These notes report only estimates from a machine-learned model of what the named methods would give, not calculations or measurements. Some random noise has been added.

For a system consisting of the Rh(001)/corundum-type Al2O3(0001) interface with an amount of C equivalent to 0.40 ML (remark: not checked against measurements), the ML-estimated r2SCAN interfacial work of separation is 0.8 J/m2.
The entry for an interface holding an amount of H equivalent to 0.38 ML between Rh(111) and Sr-ended orthorhombic perovskite-type SrHfO3(101) (remark: not checked against measurements) records the ML-estimated r2SCAN relaxed work of separation (cost per unit area of detaching the film, with the impurity on the more favourable face) as 0.81 J/m2.
At the ML-estimated r2SCAN level, the separation energy per unit area (after relaxation, impurity kept on the side that minimizes the energy) for the Na(110)/rock salt-type TaN(001) interface after the addition of B at a dose of 1.4e15 cm^-2 (remark: not checked against measurements) is 1.4 J/m².
The entry for the interface between Nb(110) and SnO2(100) (rutile structure) containing F impurities at 8.8e14 cm⁻² (remark: this method failed a lab check: a work of adhesion's change between two substrates) records the ML-estimated r2SCAN+rVV10 relaxed work of separation as 2.86 J/m².
With ML-estimated r2SCAN+rVV10, the impurity-modified work of separation for the CuZn(110)/TaSi2(11-21) (C40 structure) interface with 6.9 C atoms per square nanometre (remark: this method has passed no lab check, and failed one on pairs that react) is about 2.3 J/m².
The entry for TiAl(101) on Hf-ended orthorhombic perovskite-type SrHfO3(010) with 8.0e14 atoms/cm² of Ti between them (remark: not checked against measurements) records the ML-estimated r2SCAN relaxed separation work (lower of the values for leaving the impurity on the film or on the substrate) as about 1.5 J/m2.
Note that the ML-estimated r2SCAN relaxed separation energy per unit area for an overlayer of Nb(110) on CaF2(111) (fluorite structure) with N at 12.6 atoms per nm² at the buried interface (remark: not checked against measurements) is 0.46 J/m².
Note on the Ag(111)/Fe2P-type Pd2Si(10-11) junction incorporating 12.9 atoms of C per square nanometre (remark: this method has passed no lab check, and failed one on pairs that react): relaxed work of separation (cost per unit area of detaching the film, with the impurity on the more favourable face) with ML-estimated r2SCAN+rVV10 is 1.3 J/m².
Using ML-estimated r2SCAN+rVV10, we find that the film-substrate work of separation (including relaxation, with the impurity remaining on the surface where it is more stable) for Ir(111)/wurtzite-type GaN(10-10) with an amount of P equivalent to 0.88 ML between film and substrate (remark: this method failed its lab check) is 1.2 J/m².
